Machine-learning estimates, not calculations

According to surrogate HSE06, Mn_i–N_O in hafnium oxide (HfO2) in No. 29 has a binding energy of the complex (N_O′ + Mn_i′′ ⇌ (N_O–Mn_i)′′′, energy cost of separating the pair) of -0.07 eV.
According to ML-HSE06, Co_i–V_Ga in alpha-GaN has a binding energy of the complex (Fermi level in the middle of the gap, energy cost of separating the pair) of 4.01 eV.
According to surrogate HSE06, Si_i–Cu_i in Si-I has a binding energy of the complex (Cu_i^{•} + Si_i^{×} ⇌ (Cu_i–Si_i)^{•}, energy cost of separating the pair) of 0.86 eV.
According to ML-HSE06, V_O–Sn_Si in low quartz (SiO2) has a binding energy of the complex (Sn_Si^{×} + V_O^{×} ⇌ (Sn_Si–V_O)^{×}, energy cost of separating the pair) of 1.89 eV.
At the ML-estimated HSE06 level, Sc on Ga's site next to interstitial Ga in beta-Ga2O3 in C2/m shows a binding energy of the complex (Sc_Ga^{×} + Ga_i^{•••} ⇌ (Sc_Ga–Ga_i)^{•••}, energy cost of separating the pair) of 0.37 eV.
According to ML-estimated HSE06, Cu_i–C_O in wurtzite ZnO has a binding energy of the complex (C_O^{×} + Cu_i^{•} ⇌ (C_O–Cu_i)^{•}, energy cost of separating the pair) of 0.8 eV.
According to ML-predicted HSE06, N_C–Al_Si in 4H-SiC has a binding energy of the complex (Al_Si′ + N_C^{•} ⇌ (Al_Si–N_C)^{×}, energy cost of separating the pair) of 0.96 eV.
According to surrogate HSE06, Li_i–V_Hf in ordered Hf0.5Zr0.5O2 in No. 7 (ordered arrangement of the alloy atoms) has a binding energy of the complex (Fermi level in the middle of the gap, energy cost of separating the pair) of 2.79 eV.
At the ML-predicted HSE06 level, Nb_Mo–C_Mo in molybdenite (MoS2) in No. 194 shows a binding energy of the complex (Fermi level at the valence band maximum, energy cost of separating the pair) of 0.12 eV.
At the surrogate HSE06 level, Na_Si–Hf_Si in beta-Si3N4 in No. 176 shows a binding energy of the complex (Fermi level at the valence band maximum, energy cost of separating the pair) of 0.61 eV.
According to estimated HSE06, Cl on O's site next to Sn on Al's site in alpha-Al2O3 in R-3c has a binding energy of the complex (neutral defects, energy cost of separating the pair) of 3.39 eV.